Surrogate-model predictions for real and hypothetical materials (not simulated directly):

With ML-r2SCAN+rVV10 with HSE06 band edges, we obtain for vanadium at the technetium position in Ca2Cd4TcSe7S (R3m) (growth conditions most conducive to defect formation) (remark: further charges may be stable) a formation energy at the VBM for charge state -1 of 1.52 eV.
With ML-r2SCAN+rVV10, we obtain for C10H8N14Zn (P-1) an electron effective mass m_n* (density of states) of 9.6 m_0.